Within ML-r2SCAN+rVV10, Ba2 Te3 Y1 in P3̄m1 is found to have a Re(ε) at 633 nm of 4.
cubic ZrO₂(110)/orthorhombic BaBr₂(001) was studied in ML-r2SCAN+rVV10, where its interfacial dipole shift equals -0.1 eV.